Learned estimates of DFT results.

Within ML-r2SCAN+rVV10, W(110) on PdSi(111) (MnP structure) (remark: this method failed a lab check) is found to have a work of interfacial separation per unit area of 4.11 J/m^2. Within ML-r2SCAN+rVV10, Mo(110)/Na$_{2}$O(110) (remark: this method failed a lab check) is found to have a work of interfacial separation per unit area of 1.57 J/m^2. Nb(110)/TiSi(110) was studied in ML-r2SCAN+rVV10 (remark: this method failed a lab check), where its work of interfacial separation per unit area equals 3.61 J/m^2. Within ML-r2SCAN+rVV10, K(110) on Sr-ended SrHfO3(101) (orthorhombic perovskite structure) (remark: this method failed a lab check) is found to have a work of interfacial separation per unit area of 0.44 J/m^2. Within ML-r2SCAN+rVV10, Rh(001) on V-ended VB2(0001) (aluminium diboride structure) (remark: this method failed a lab check) is found to have a work of interfacial separation per unit area of 6.32 J/m^2. Ni(001)/Sr-terminated SrVO$_{3}$(001) was studied in ML-r2SCAN+rVV10 (remark: this method failed a lab check), where its work of interfacial separation per unit area equals 1.36 J/m^2. Within ML-r2SCAN+rVV10, Ga(010)/ZrSi(210) (remark: this method failed a lab check) is found to have a work of interfacial separation per unit area of 2.15 J/m^2. Within ML-r2SCAN+rVV10, Ir(001) on GaPO4(01−12) (berlinite structure) (remark: this method failed a lab check) is found to have a work of interfacial separation per unit area of 1.25 J/m^2. Li(110)/Mo$_{2}$N(101) was studied in ML-r2SCAN+rVV10 (remark: this method failed a lab check), where its work of interfacial separation per unit area equals 2.36 J/m^2. Within ML-r2SCAN+rVV10, K(110) on Hf-ended SrHfO3(010) (orthorhombic perovskite structure) (remark: this method failed a lab check) is found to have a work of interfacial separation per unit area of 0.71 J/m^2. Ag(111)/MgF$_{2}$(110) was studied in ML-r2SCAN+rVV10 (remark: this method failed a lab check), where its work of interfacial separation per unit area equals 0.49 J/m^2. Within ML-r2SCAN+rVV10, Ag(111)/W$_{2}$C(111) (remark: this method failed a lab check) is found to have a work of interfacial separation per unit area of 2.42 J/m^2. Within ML-r2SCAN+rVV10, CuZn(110)/LaScO$_{3}$(010) (remark: this method failed a lab check) is found to have a work of interfacial separation per unit area of 1.31 J/m^2. Within ML-r2SCAN+rVV10, Pd(111) on RhSi(110) (FeSi structure) (remark: this method failed a lab check) is found to have a work of interfacial separation per unit area of 3.73 J/m^2. Mo(110)/tungsten carbide-type TaN(10−10) was studied in ML-r2SCAN+rVV10 (remark: this method failed a lab check), where its work of interfacial separation per unit area equals 3.65 J/m^2. Within ML-r2SCAN+rVV10, Pb(001)/BaF$_{2}$(110) (remark: this method failed a lab check) is found to have a work of interfacial separation per unit area of 0.23 J/m^2.